Formula  Space group  Functional  Reflectance (450 nm) [%]
Ga₂La₃Y₄  P-3m1, No. 164  ML-r²SCAN  57.4
Ru₂BiCo₅GaTm₃  P4/mmm, No. 123  ML-r²SCAN  50.9